These calculated values have been blurred a little, so none is exact

## monoclinic HfO2 in P21/c, Nb on Hf's site next to interstitial H
approximate DFT-HSE06 results
binding energy (positive if they attract) (Nb_Hf(+1) + H_i(-1) → Nb_Hf–H_i(0)): 0.84 eV

## SnO2 in P42/mnm, Si migration by the interstitial mechanism, rutile, charge +4
approximate DFT-r2SCAN results
remark: In r2SCAN a form with the displaced host atom further from the guest, or the host further rearranged, lies up to 0.2 eV below the lowest compact form
migration barrier (along [0 0 1]): 0.26 eV

## monoclinic ordered Hf0.5Zr0.5O2 in Pc, substitutional silicon on the hafnium site paired with substitutional aluminum on the hafnium site, ordered arrangement of the alloy atoms
approximate DFT-HSE06 results
binding energy (positive if they attract) (Al_Hf(0) + Si_Hf(0) → Al_Hf–Si_Hf(0)): 0.55 eV

## Si-I, sodium interstitial paired with a substitutional aluminum atom
approximate DFT-HSE06 results
binding energy (positive if they attract) (Al_Si(-1) + Na_i(+1) → Al_Si–Na_i(0)): 0.62 eV

## monoclinic ZrO2, substitutional yttrium on the zirconium site paired with substitutional chlorine on the oxygen site
approximate DFT-HSE06 results
remark: the host may rearrange around Cl_O(+3); the host may rearrange around Y_Zr(+1)
binding energy (positive if they attract) (Cl_O(+3) + Y_Zr(+1) → Cl_O–Y_Zr(+4)): 1.06 eV

## hafnon (HfSiO4), hydrogen interstitial paired with a hafnium-site vacancy
approximate DFT-HSE06 results
transition level above valence band (-1/-3): 1.64 eV

## β-Ga2O3, substitutional magnesium on the gallium site paired with substitutional calcium on the gallium site
approximate DFT-HSE06 results
binding energy (positive if they attract) (Ca_Ga(-1) + Mg_Ga(0) → Ca_Ga–Mg_Ga(-1)): -0.09 eV

## 4H-SiC in P6_3mc, hydrogen interstitial paired with substitutional boron on the silicon site
approximate DFT-HSE06 results
transition level below conduction band (0/-1): -0.5 eV